Estimated by a model fitted to DFT

monoclinic HfO2, Ti on Hf's site next to interstitial Hf; estimated HSE06 (remark: shallow levels aren't counted); energy of the +4/+3 transition below the conduction band bottom 2.96 eV